Output of a DFT surrogate.

Formula & Space group & System & Theory & Work function [eV] \\
\hline
Zr$_2$NiAl$_3$(10$\bar{1}$0) slab & P6$_3$/mmc & - & ML-r2SCAN meta-GGA & 3.67 \\
BaSn64 & R-3m & (01-12) surface & ML-DFT (PBEsol) & 4.22 \\